Machine-learning estimates, not calculations

Fd-3m ZrMo2(100) on Pm-3m ZrRu(100) | surrogate r2SCAN+rVV10 | ideal work of separation 4.9 J/m^2
tetragonal Nb$_{3}$Si$_{2}$(100) deposited on orthorhombic Fe$_{3}$Al$_{2}$Si$_{4}$(010) | surrogate r2SCAN+rVV10 | ideal work of separation 4.1 J/m^2
monoclinic Co$_{2}$Al$_{9}$(101) deposited on cubic AcH$_{2}$(111) | surrogate r2SCAN+rVV10 | ideal work of separation 1.7 J/m^2
A15 Nb$_{3}$Te(110) deposited on tetragonal CoSn$_{2}$(101) | surrogate r2SCAN+rVV10 | ideal work of separation 3.6 J/m^2
fcc Cu(111) deposited on cubic YP(100) | surrogate r2SCAN+rVV10 | ideal work of separation 1.7 J/m^2
cubic LaRh$_{2}$(110) deposited on L12 NbIr$_{3}$(100) | surrogate r2SCAN+rVV10 | ideal work of separation 4.4 J/m^2
orthorhombic GeSe(100) deposited on rhombohedral NaLuS$_{2}$(0001) | surrogate r2SCAN+rVV10 | ideal work of separation 0.3 J/m^2
orthorhombic SrNbO$_{3}$(010) deposited on body-centered tetragonal In(101) | surrogate r2SCAN+rVV10 | ideal work of separation 1.2 J/m^2
Ca(001) on WSi2(001) (molybdenum disilicide structure) | surrogate r2SCAN+rVV10 (remark: this method has passed no lab check, and failed one on pairs that react) | ideal work of separation 2.6 J/m^2
bcc W(111) deposited on antifluorite Ir$_{2}$P(111) | surrogate r2SCAN+rVV10 | ideal work of separation 4.5 J/m^2
tetragonal Nb$_{5}$Se$_{4}$(100) deposited on tetragonal PtS(001) | surrogate r2SCAN+rVV10 (remark: this method failed a lab check: work of separation) | ideal work of separation 1.1 J/m^2
Mo(110)–NaF(001) interface | surrogate r2SCAN+rVV10 (remark: this method failed a lab check: a work of adhesion's change between two substrates) | ideal work of separation 0.4 J/m^2
tetragonal CrO$_{2}$(100) deposited on PbFCl-type LaSF(101) | surrogate r2SCAN+rVV10 (remark: this method failed a lab check: work of separation) | ideal work of separation 0.9 J/m^2
bcc Ta(110) deposited on rhombohedral Ni$_{3}$C(01$\bar{1}$2) | surrogate r2SCAN+rVV10 | ideal work of separation 4.9 J/m^2
hexagonal Re(10$\bar{1}$0) deposited on tetragonal Cu$_{2}$CdSnS$_{4}$(001) | surrogate r2SCAN+rVV10 (remark: this method failed a lab check: work of separation) | ideal work of separation 2.5 J/m^2
Ti(0001)–Ru-terminated RuSi(111) interface | surrogate r2SCAN+rVV10 (remark: this method has passed no lab check, and failed one on pairs that react) | ideal work of separation 5.1 J/m^2